Calculated results with some random noise added

approximate r2SCAN predicts that the S_N–V_N complex carrying total charge +2 in BN (zinc-blende) has a migration enthalpy (in all three dimensions) of 7.37 eV.
approximate HSE06 gives the 1NN complex of Si substituting for Al with a single Hf atom replacing Al in theta-Al2O3 a -1/-2 ionization level above the VBM of 6.51 eV.
approximate HSE06 gives a complex of the Sn-on-Hf substitution and substitutional In on the Hf site at nearest-neighbour separation in m-HfO2 a -1/-3 charge-state transition energy above the VBM of 4.51 eV.
approximate HSE06 gives the first-neighbour pair formed by substitutional Zn on the Ga site and an empty N lattice site in wurtzite GaN a binding energy for Zn_Ga(-1) + v_N(+3) → Zn_Ga–v_N(+2) of 2.24 eV.
approximate HSE06 predicts that a nearest-neighbor pair of substitutional Hf on the Ge sublattice and F on the O site in alpha-quartz GeO2 (space group P3121) has a neutral complex dissociation energy of 0.11 eV.
approximate HSE06 predicts that N substituting for C with one P atom in place of a host Si atom as its nearest neighbour in 3C-SiC has a binding energy when E_F lies at the conduction band's bottom of -0.85 eV.
approximate HSE06 predicts that S on the As site paired with a S atom occupying an As site in In0.5Ga0.5As, with In and Ga in alternate (001) planes (the real alloy is mostly random) has a binding energy (Fermi level at the valence band's top) of -0.5 eV.
approximate HSE06 predicts that an empty N lattice site and one Ca atom in place of a host Al atom side by side in wurtzite AlN has a +1/0 ionization level above the VBM of 2.56 eV.
approximate HSE06 predicts that one As atom in place of a host Si atom next to substitutional Sn on the Si site in α-quartz SiO2 has a neutral-state association energy of -0.12 eV.
approximate HSE06 predicts that the Al_In-C_O pair in bixbyite In2O3 (space group Ia-3) has a binding energy (positive if they attract) (between neutral defects) of 0.51 eV.
approximate HSE06 gives the Ge_Y substitutional defect adjacent to Al occupying one Y site in cubic Y2O3 (space group Ia-3) a E_C − ε(+2/+1) of 4.91 eV.
approximate r2SCAN gives Y_Zr + V_Zr complex with charge -5 in ZrO2 (monoclinic) (remark: The guest and the vacancy have formal charges of one sign, so they may repel, and be kept together only by the definition) a kinetic barrier to long-range diffusion (along [0 0 1]) of 2.5 eV.